All results below come from a machine-learned surrogate that estimates what the named method would give; none is a calculation or measurement. Some random noise has been added.

Applied to Pt₃Sn (111)/V-terminated aluminium diboride-structured VB₂ (0001) with 0.31 ML of C between film and substrate (remark: not checked against measurements), ML-estimated DFT (r2SCAN) gives the relaxed work of adhesion as 3.04 J/m².
For a system consisting of the (Ca_Cd + Sb_Te) complex in zincblende cadmium telluride, the ML-estimated hybrid DFT (HSE06) E_bind for neutral defects (energy cost of separating the pair) is -0.12 eV.
In the ML-estimated DFT (r2SCAN) description of the TaGe₂ (CrSi2 type)/Ge (110) interface with Zn at an interstitial site (remark: an idealized interface), the segregation energy (best interface site versus semiconductor bulk, negative values favour pile-up) is about -1.93 eV.
Here the trap binding energy (last interstitial only, all species neutral, positive if trapped) for the complex formed when interstitial O joins the vacancy-dopant cluster S3V in diamond cubic Si (Fd-3m) is given by ML-estimated hybrid DFT (HSE06) as 1.2 eV.
As for Ag at an interstitial site in the interfacial region of Pb/SiGe (100) (remark: an idealized interface), the interface segregation energy (lowest-energy interface site minus semiconductor bulk site) with ML-estimated DFT (r2SCAN) comes out at about -2.25 eV.
In this work, the pair binding energy (neutral pair from neutral constituents, energy released on pairing) for the C_Ti-Mo_i associate in rutile titanium dioxide (P4_2/mnm) at the ML-estimated hybrid DFT (HSE06) level is 1.3 eV.
If ML-estimated DFT (r2SCAN) is used for the Na interstitial at the buried interface of HfB₂ (AlB2 type)-covered Si (100) (remark: an idealized interface), the resulting segregation energy (dopant energy at the best interface site minus that inside the semiconductor) is about -1.7 eV.
Estimated separation energy per unit area (after relaxation, impurity kept on the side that minimizes the energy) for β-NaFeO2-structured LiGaO₂ (010) covered first with 2/3 ML of B and then with Ni (001) (remark: not checked against measurements) (ML-estimated DFT (r2SCAN)): 2.7 J/m².
In this work, the dopant segregation energy for a single Pt interstitial at the boundary between Ge (110) and a film of VGe₂ (remark: an idealized interface) at the ML-estimated DFT (r2SCAN) level is -2.3 eV.
With the ML-estimated hybrid DFT (HSE06) functional, the total complex binding energy (summed formation energies of the neutral constituents minus that of the neutral cluster) for a vacant site bordered by one Sb and one As in substitutional positions in diamond cubic Si (Fd-3m) works out to 3.32 eV.
The ML-estimated r²SCAN+rVV10 result for the work of separation of Ni (111) bonded to rutile-structured RuO₂ (110) with B at a dose of 8.9e14 cm^-2 in between (remark: this method has passed no lab check, and failed one on pairs that react) is 3.50 J/m².
Using ML-estimated hybrid DFT (HSE06), we find that the incremental binding energy (separate cluster and interstitial minus the combined complex, all neutral) for the complex formed when one Na atom in an interstitial position joins a single Ga3V defect in diamond-cubic Ge (Fd$\bar{3}$m) is 1.6 eV.
In the ML-estimated DFT (r2SCAN) description of one W atom in an interstitial position sitting between the NiB film and the Si (100) surface (remark: an idealized interface), the segregation energy is -2.2 eV.
